# Neural-network predictions for known or invented materials

| crystal | space group | system | functional | remark | result |
|---|---|---|---|---|---|
| amorphous Ni58N23Nb19 | - | - | ML-r²SCAN | a learned potential made the glass | energy of formation ΔE_f -0.23 eV per atom |
| glassy Fe67Ni23Y10 | - | - | ML-r²SCAN | a learned potential made the glass | energy of formation ΔE_f 0.05 eV per atom |
| amorphous In7S63Se30 | - | - | ML-r²SCAN | a learned potential made the glass | static dielectric constant 7.08 |
| Si0.81Ti0.19O1.128N0.581 glass | - | - | ML-HSE | a learned potential made the glass | estimated gap with tail states 3.04 eV |
| Cs1 Mo1 O6 P1 | Fddd, #70 | - | ML-r²SCAN | - | hole mass 10.4 m0 |
| Ca1 K2 Sr3 Te8 Tl6 | Cmce, #64 | - | ML-r²SCAN+rVV10 | without LO-TO splitting | highest phonon wavenumber at q = 0 (without LO–TO splitting) 160 cm-1 |
| HgxMg1−xSe (x = 0.6875)/In0.375Al0.3125Ga0.3125Sb, coherently strained to (001)-oriented In0.25Ga0.75Sb | - | - | ML-HSE06 with spin–orbit coupling | this method failed a lab check | valence band lineup (Hg0.6875Mg0.3125Se measured from In0.375Al0.3125Ga0.3125Sb) -0.90 eV |
| Al2 H2 O4 Si1 | Pnma, #62 | neutral H-site vacancy, H-rich | ML-r²SCAN | - | formation energy E_f 2.41 eV |